Approximate values from a learned model for possibly hypothetical materials:

compound & symmetry & method & result \\
\hline
RbGa2Al5O2N6 & I-4m2 & ML-r2SCAN+rVV10 & hole mass 1.89 m_e \\
TiCu2Al/InGaAs2(110) Schottky contact & - & ML-r2SCAN & interface energy 0.86 J/m² \\